Source of all values: a machine-learned model estimating the named method's output, not calculations or measurements. Some random noise has been added.

Using surrogate HSE06, we find that the binding energy (energy released when two neutral defects form a neutral pair) for the P_S substitutional defect and the O-on-S substitution side by side in monolayer MoS2 is about 0.1 eV.
The short answer is that the surrogate r2SCAN segregation energy (dopant energy at the best interface site minus that inside the semiconductor) for the Mg/SiGe(001) heterointerface hosting Sb substituting for Si (remark: an idealized interface) is about -2.6 eV.
The short answer is that the surrogate HSE06 trapping energy (energy released when the neutral cluster binds one more neutral interstitial) for the defect in Si (Fd-3m) made by adding Ti at an interstitial site to a cluster of four Te substituted next to a vacancy is about -0.24 eV.
The surrogate HSE06 prediction for the neutral-interstitial binding energy of the complex formed when an extra S atom between lattice sites joins a vacancy decorated with one Si on adjacent substitutional sites in germanium is 3.6 eV.
Surrogate HSE06 puts the defect-defect binding energy for Ag substituting for Ge as a nearest neighbour of W on the Si sublattice in SiGe (remark: all defects neutral) at 0.9 eV.
The neutral-pair binding energy obtained with surrogate HSE06 for interstitial Cl in the first coordination shell of substitutional Sc on the Si site in Si is 2.3 eV.
The surrogate HSE06 data give the binding energy (drop in energy from two distant neutral defects to one neutral pair) for the Sc_i defect and Mo at an interstitial site in adjacent positions in the bixbyite Sc2O3 lattice as -0.5 eV.
System: MoO2(010) (tugarinovite structure) coated with Cu(111), with Si impurities at 7.4e14 cm⁻² at the boundary (remark: not checked against measurements); functional: surrogate r2SCAN; separation energy per unit area (after relaxation, impurity kept on the side that minimizes the energy): 1.18 J/m2.
With surrogate HSE06, the complex binding energy (sum of the two neutral formation energies minus that of the neutral pair) for one Fe atom in an interstitial position as a nearest neighbour of the Ta interstitial in SiGe is 1.2 eV.
Based on surrogate HSE06, the pair binding energy for a complex of the Mn_i defect and Ru at a site normally held by Si at nearest-neighbour separation in SiGe, ordered as zinc blende (the real alloy is random) (remark: all defects neutral) is estimated at 1.7 eV.
According to surrogate r2SCAN, the minimum segregation energy (interface minus semiconductor interior, at the most favourable site) for one Te atom in place of a host Si atom where amorphous La0.8Si0.2O1.6 meets Si(001) (remark: an idealized interface; a learned potential made the glass) equals -2.1 eV.
When the Na_Hf substitutional defect next to the Al interstitial in HfO2 (Pca21) is treated with surrogate HSE06, the neutral complex binding energy is 7.56 eV.
